Output of a DFT surrogate for materials that may not exist

Calculations on intermetallic V$_{3}$Rh$_{2}$Pd$_{3}$ [No. 93] with ML-r²SCAN yield a plasma energy ħω_p of 2.77 eV.